Estimates, from a fitted model

Columns: ML-estimated bulk modulus [GPa]; ML-estimated Vickers hardness [GPa]; ML-estimated energy of formation [eV per atom]; ML-estimated mean atomic volume [Å³ per atom]; ML-estimated Debye temperature [K]
Al2GeSe | 63 4.44 -0.47 24 340
Li0.1Co0.9O | 170 7.4 -1.37 9.5 510
CsTi0.96Cr0.04AsO5 | 71 4.62 -2.36 15.8 380
LiNi | 79 1.67 -0.05 11.7 400
CuAs2O6 | 120 7.8 -1.29 10.1 500
SrYbGe4P7 | 63 7.0 -0.53 21 330
LaFe6Sn6 | 100 6.1 -0.19 17.9 330
C3Pt | 120 14.4 0.41 12.1 360